Read every value below as a machine-learned estimate of what the stated method would give, not as a calculation or measurement. Some random noise has been added.

For a single chromium interstitial trapped by the dopant-decorated vacancy Sn3V in diamond cubic Si (Fd-3m) (remark: all defects neutral), the incremental interstitial binding energy at the surrogate HSE level of theory is 1.9 eV.
For the Cl_i defect attached to a vacancy whose nearest neighbours include two Se in Si, the trapping energy (energy released when the neutral cluster binds one more neutral interstitial) expected from surrogate HSE is 3.66 eV.
Note on a complex of a lithium interstitial defect and a zirconium interstitial defect (Li_i–Zr_i) in diamond-cubic Ge: pairing energy (neutral defects, positive if bound) with surrogate HSE is about 0.5 eV.
In the case of the Br_Si–Fᵢ pair in zinc-blende SiGe (compositionally ordered alloy), the binding energy (positive if they attract) (between neutral defects) from surrogate HSE is about 1.8 eV.
The value we adopt for the surrogate HSE cluster binding energy (isolated neutral vacancy and dopants minus the neutral cluster) of the dopant-decorated vacancy AlSiV in diamond-cubic Ge (Fd-3m) is about 0.9 eV.
This section concerns Co_Si-Co_Si in diamond cubic Si, whose pair binding energy (> 0 is attractive) for neutral pair from neutral constituents in surrogate HSE is 0.7 eV.
The surrogate HSE binding energy (positive if they attract) (between neutral defects) for a pair made of a substitutional Ta impurity at the Ge site and a vanadium interstitial defect in zinc-blende Si0.5Ge0.5 (ordered arrangement of the alloy atoms) is about 1.4 eV.
With surrogate HSE, the E$_{bind}$ (energy cost of separating the pair) for neutral defects for the H-Cl pair (H$_{i}$–Cl$_{Ge}$) in diamond-cubic Ge is about 1.95 eV.
For the (B_{Ge} + Se_{Ge}) complex in diamond-cubic germanium (#227), the binding energy E_b (isolated defects minus complex) for neutral pair from neutral constituents at the surrogate HSE level of theory is 1.11 eV.
For a vacancy whose nearest neighbours include four Be in Si-I after capturing an extra cobalt atom between lattice sites (remark: all defects neutral), surrogate HSE gives the interstitial-to-cluster binding energy as 1.46 eV.
The table lists the surrogate HSE interstitial trapping energy for the complex formed when interstitial carbon joins a cluster of two Ga substituted next to a vacancy in diamond cubic Si (Fd-3m) (remark: all defects neutral) as about 5.3 eV.
The surrogate HSE result for the binding energy (positive if they attract) (between neutral defects) of the Ba$_\text{Si}$-O$_\text{i}$ complex in zinc-blende Si$_{0.5}$Ge$_{0.5}$ (F$\bar{4}$3m, atomically ordered alloy) is 1.12 eV.
The neutral-interstitial binding energy obtained with surrogate HSE for an extra oxygen atom between lattice sites bound to a vacancy whose nearest neighbours include four Bi in α-germanium is about 0.38 eV.
Applied to the (V_Ge–Ni_i) defect complex in α-Ge, surrogate HSE gives the binding energy (energy cost of separating the pair) for neutral defects as 3.0 eV.
